Properties predicted by machine learning for known or invented materials

According to ML-vdW-DF3-opt2, hexagonal iridium fluoride (IrF$_2$) (P6/mmm, No. 191) has an electronic DOS g(E$_F$) of 0.464 per eV per atom.
At the ML-r2SCAN+rVV10 and r2SCAN level, triclinic Ag$_2$BaGeSSe$_3$ (P1, No. 1) shows a valence-band Fröhlich constant of 1.19.
According to ML-r2SCAN, Ti4CoAu (C222) has a v$_t$ of 2.37 km/s.
At the ML-r2SCAN+rVV10 level, rhombohedral ordered Ta$_{0.25}$Nb$_{0.75}$S$_2$ (R$\bar{3}$m, No. 166) shows a ħω_p (max) of 4.79 eV.
At the ML-r2SCAN level, Cd3SeS2 (Cc) shows a zero-point energy correction of 29.1 meV per atom.
According to ML-r2SCAN+rVV10, triclinic ordered C$_5$Cs$_5$N$_2$Te$_{0.5}$S$_{0.5}$ (P$\bar{1}$, No. 2) has an energy separation between the two lowest conduction bands of 0.06 eV.
At the ML-r2SCAN level, rhombohedral Mn$_3$InGa$_2$Pd$_{16}$ intermetallic (R$\bar{3}$m, No. 166) (remark: probably metallic, and in good metals electrons carry most of the heat) shows a κ$_{min}$ of 0.809 W/m-K.
According to ML-r2SCAN, Ca2Li3Al (R-3m) has a formation energy with SOC of -0.15 eV/atom.
At the ML-r2SCAN+rVV10 shifted to the HSE06 gap level, monoclinic C$_{11}$H$_{10}$Br$_2$O$_3$ (P2$_1$, No. 4) shows a refractive index at 589 nm of 1.81.
At the ML-r2SCAN+rVV10 level, Sc2Hf3O5 (P-6m2) shows an atomization energy per atom of 7.28 eV/atom.
According to ML-r2SCAN, rhombohedral indium chromium sulfide (In$_3$CrS$_6$) (R3, No. 146) has a hole effective mass along c of 2.22 m₀.
At the ML-r2SCAN level, tetragonal YGa$_4$Ir intermetallic (I4/mcm, No. 140) shows a reflectance at a wavelength of 633 nm of 53.2 %.
At the ML-r2SCAN level, tetragonal calcium magnesium platinum germanide (Ca$_2$MgPt$_3$Ge$_4$) (P$\bar{4}$m2, No. 115) shows an imaginary dielectric function ε$_2$ (interband only) at 0.75 eV of 37.5.
According to ML-r2SCAN, tetragonal calcium iridium platinum nitride (Ca$_2$IrPtN) (P4/mmm, No. 123) has a luminous transmittance of a 10 nm thick film of 34.8 %.
According to ML-PBEsol, rhombohedral nickel gallium germanide (Ni$_4$GaGe$_3$) (R3, No. 146) has an energy of the lowest non-ferromagnetic order relative to the ferromagnetic state of 2 meV per magnetic atom.
According to ML-r2SCAN+rVV10 and r2SCAN, monoclinic lanthanum europium aluminum oxide (LaEu$_2$AlO$_6$) (Cm, No. 8) has a m*$_{pol}$ (electron) of 5.8 m₀.